According to ML-r²SCAN with HSE06's shift, amorphous P61As29Si10 (remark: a learned potential made the glass; this method failed a lab check) has a predicted Tauc gap of 1.3 eV. At the ML-r2SCAN level, tetragonal ZrRh2IrB [P4/mmm, tetragonal] shows a predicted band gap of 0.0 eV. At the ML-r2SCAN level, hexagonal Ba2Mg3ZrInGe5 [P-6m2, hexagonal] shows a predicted band gap of 0.0 eV. According to ML-r²SCAN with HSE06 band edges, the point defect S_{Ca} in trigonal Ca3SeS2 [P-3m1, trigonal] (remark: further charges may be stable) has a transition level above valence band (0/-1) of 1.8 eV.